formula, space group, case, theory, result
orthorhombic intermetallic LaGaIn4, Pmm2, -, ML-r2SCAN, imaginary dielectric function ε2 (interband only) at 0.75 eV 93
orthorhombic intermetallic La6CoRhRu2, F222, -, ML-r2SCAN, cohesive energy Ec 5.0 eV per atom
åkermanite (dicalcium magnesium disilicate), -, -, ML-r2SCAN+rVV10, average volume per atom 13 Å³ per atom
hexagonal intermetallic SrPdBi9, P63/mmc, -, ML-r2SCAN, reflectivity (650 nm) 69 %
rhombohedral Sr6GdGa(BO3)6, R-3, -, ML-r2SCAN, K/G 1.8
Ca5CuNi2, Pbam, -, ML-r2SCAN, luminous transmittance T_lum for a 10 nm thin film 37 %
monoclinic barium aluminum tantalum oxide (BaAlTaO5), C2/c, at a temperature of 300 K, ML-r2SCAN, phonon thermal conductivity for a grain size of 100 nm 3.5 W/(m·K)
monoclinic calcium vanadium sulfide (CaV2S6), C2/c, -, ML-r2SCAN, average phonon frequency 235 cm^-1